HgWMoSe4 [P21/m] was studied in ML-DFT (r2SCAN), where its electronic permittivity by r2SCAN equals 12.5. orthorhombic Ir2VO7 [Pnma, no. 62] was studied in ML-r2SCAN+rVV10, where its estimated band gap equals 0.00 eV. Within ML-hybrid DFT (HSE06), Zn replacing Be in tetragonal Ca3BeS4 [I-42m, no. 121] (remark: further charges may be stable) is found to have a transition level above valence band (+1/0) of 0.24 eV. Within ML-r2SCAN+rVV10 with HSE06 band edges, an Al (110) (Fm-3m) contact to CaO2 (001) (I4/mmm) (remark: this method failed a lab check) is found to have an electron barrier of 2.46 eV. glassy germanium-selenium-sulfur (25 at.% Ge, 33 at.% Se and 42 at.% S) was studied in ML-r2SCAN+D3 (remark: a learned potential made the glass), where its estimated gap without tail states equals 2.10 eV. amorphous Sr68H24C8 at 1.911 g/cm³ was studied in ML-r2SCAN+rVV10 (remark: a learned potential made the glass), where its formation energy equals -0.22 eV/atom. orthorhombic Ba2LaAlO5 [Pca21, no. 29] was studied in ML-hybrid DFT (HSE06), where its estimated band gap equals 5.15 eV. Within ML-DFT (r2SCAN), Y5AsSi2 [P21] is found to have a plasma frequency of 1.45 eV.